ML-r²SCAN predicts that a neutral Sc vacancy in tetragonal Sc4MgAl5 (P4/mmm) (Sc-rich chemical potentials) has a defect formation enthalpy ΔHf of 1.32 eV. ML-r²SCAN gives a neutral As vacancy in orthorhombic Y2As2O7 (Cmcm) (As-rich chemical potentials) a defect formation enthalpy ΔHf of 5.20 eV. ML-r²SCAN gives a neutral N vacancy in Ce7VN12 (Pm) (N-rich) a defect formation enthalpy ΔHf of -0.15 eV. ML-r²SCAN predicts that a neutral Ga vacancy in In12Ga4Sb9As3P4 (P-1) (Ga-rich) has a defect formation enthalpy ΔHf of 2.35 eV. ML-r²SCAN gives a neutral Si vacancy in tetragonal BaMgSi (P4/nmm) (Si-rich chemical potentials) a defect formation enthalpy ΔHf of 2.14 eV. ML-r²SCAN predicts that a neutral Tc vacancy in Mo3TcC2 (P21) (Tc-rich) has a defect formation enthalpy ΔHf of 1.86 eV. ML-r²SCAN predicts that a neutral Ti vacancy in hexagonal Ti4Ag3 (P6/mmm) (Ti-rich chemical potentials) has a defect formation enthalpy ΔHf of 1.92 eV. ML-r²SCAN gives a neutral Co vacancy in rhombohedral Ga3Fe3Co3O13 (R3) (Co-rich chemical potentials) a defect formation enthalpy ΔHf of 4.31 eV. ML-r²SCAN predicts that a neutral N vacancy in hexagonal NbFeN2 (P63/mmc) (N-rich chemical potentials) has a defect formation enthalpy ΔHf of 1.60 eV. ML-r²SCAN predicts that a neutral O vacancy in triclinic Pb7Mn2Si6O21 (P-1) (O-rich chemical potentials) has a defect formation enthalpy ΔHf of 4.66 eV. ML-r²SCAN gives a neutral Cd vacancy in ZrAuCd (P63/mmc) (Cd-rich) a defect formation enthalpy ΔHf of 1.27 eV. ML-r²SCAN gives a neutral N vacancy in Ca2ZrN3 (Cmcm) (N-rich) a defect formation enthalpy ΔHf of -0.29 eV.